Estimated by a model fitted to DFT

[ML-predicted HSE06] α-Al2O3 [R-3c], Be on Al's site next to interstitial Cr (remark: shallow levels aren't counted): transition level above valence band (+3/+2) = 0.2 eV
[ML-HSE06] monoclinic HfO2 [P21/c], tantalum at a hafnium site next to titanium replacing a hafnium atom: binding energy (positive if they attract) (Ta_Hf(+1) + Ti_Hf(+1) → Ta_Hf–Ti_Hf(+2)) = -0.12 eV